Machine-learning estimates, not calculations

Q: What does ML-r2SCAN+rVV10 give for CuAl2(211) on a Co2MnSn(100) substrate?
A: The work per unit area to separate the interface into two free surfaces is 4.04 J/m^2.

Q: What does ML-r2SCAN+rVV10 give for Pm-3m ErMg(110) on Fm-3m Pt(100)?
A: The work per unit area to separate the interface into two free surfaces is 5.16 J/m^2.